Calculated results with some random noise added

Calculations on a Sr_Hf-C_O pair in HfO₂ in Pca2₁, No. 29 with approximate HSE06 hybrid DFT (remark: C_O–Sr_Hf(+5) has rearranged away from the named sites; C_O–Sr_Hf(+5) may not be converged; C_O–Sr_Hf(+4) has rearranged away from the named sites; C_O–Sr_Hf(+4) may not be converged) yield a transition level above valence band (+5/+4) of -0.12 eV.

With approximate HSE06 hybrid DFT, we obtain for a Ge_Si-C_Si pair in 4H-SiC in P6₃mc, No. 186 a binding energy (positive if they attract) (C_Si(0) + Ge_Si(0) → C_Si–Ge_Si(0)) of 0.2 eV.

Calculations on a Nb_Zr-Mg_Zr pair in monoclinic ZrO₂ in P2₁/c, No. 14 with approximate HSE06 hybrid DFT (remark: the host may rearrange around Mg_Zr–Nb_Zr(+1)) yield a transition level above valence band (+1/-1) of 1.53 eV.

With approximate HSE06 hybrid DFT, we obtain for a Mg_Sc-Al_Sc pair in bixbyite Sc₂O₃ a binding energy (positive if they attract) (Al_Sc(0) + Mg_Sc(-1) → Al_Sc–Mg_Sc(-1)) of 0.02 eV.